# A fitted model's guesses for real and hypothetical materials (not simulated directly)

compound, space group, case, method, remark, result
AlMn2Ge2, "P4/nmm, #129", -, ML-HSE, -, predicted band gap 0.00 eV
W4Fe3N8, "C2/m, #12", "neutral nitrogen vacancy defect, N-rich", ML-r²SCAN, -, formation energy 1.43 eV
Ti4Hf2Er5S13, "Imm2, #44", -, ML-r²SCAN, -, bulk modulus 97 GPa
amorphous Zr73Ba27 oxynitride with 19% N, -, -, ML-r²SCAN, a learned potential made the glass, static dielectric constant 21.0